Calculated results with some random noise added

Compound  System  Method  Remark  (-1/-3) transition level above the valence band [eV]
baddeleyite-type HfO2  pair made of a Sr-on-Hf substitution and a Cu interstitial  approximate HSE06  the host may rearrange around Sr_Hf–Cu_i(-3)  5.14